These notes report only estimates from a machine-learned model of what the named methods would give, not calculations or measurements. Some random noise has been added.

ML-r2SCAN predicts the energy of segregation (dopant at the optimal interface site minus dopant in the semiconductor) for Cu (fcc) on Si(110) with Sb on the Si sublattice at the interface (remark: an idealized interface) to be -0.5 eV.
For the Te-on-Si substitution at the junction of Y2Au and Si(110) (remark: an idealized interface), the interface segregation energy at the ML-r2SCAN level of theory is about -3.4 eV.
For reference, the ML-r2SCAN work of adhesion (energy per area to part the interface into relaxed surfaces, leaving the impurity where the energy is lower) for the Ru(0001)-on-MoO3(100) (molybdite structure) interface carrying an amount of N equivalent to 0.56 ML (remark: not checked against measurements) is 0.14 J/m².
If ML-r2SCAN is used for interstitial Cu placed at the Pd5B2 (relaxed from COD 1525620)-on-Si(111) interface (remark: an idealized interface), the resulting segregation energy (energy change on moving the dopant from inside the semiconductor to its most stable interface site) is about -1.6 eV.
Entry for the defect in Ge made by adding Mn at an interstitial site to the Si3V cluster: ML-HSE06 capture energy (drop in energy on adding one neutral interstitial to the neutral cluster) = 4.2 eV.
For a complex of Pt at an interstitial site and an interstitial Au atom at nearest-neighbour separation in wurtzite BeO, the neutral complex binding energy expected from ML-HSE06 is 4.2 eV.
Next is a substitutional Be atom at the amorphous Ta0.6Si0.4O2.3/Si(001) interface (remark: an idealized interface; a learned potential made the glass), where ML-r2SCAN puts the dopant segregation energy at -1.03 eV.
ML-HSE06 association energy (energy released on pairing, with all species neutral) for Ni occupying one N site adjacent to one H atom in place of a host O atom in Si2N2O (Cmc21): 0.7 eV.
The neutral-state binding energy obtained with ML-HSE06 for SiGe containing a single Ni atom replacing Ge and Na at an interstitial site as nearest neighbours is 1.3 eV.
System: an interface between Ni3Sn4 and Si(001) containing interstitial Au (remark: an idealized interface); functional: ML-r2SCAN; minimum segregation energy (interface minus semiconductor interior, at the most favourable site): -2.4 eV.
Modelling Cu(111) in contact with Si-ended X1 oxyorthosilicate-type La2SiO5(010) across an interface containing a sheet density of 3.2e14 C atoms per cm² (remark: not checked against measurements) with ML-r2SCAN, one finds that the relaxed work of separation is about 0.6 J/m2.
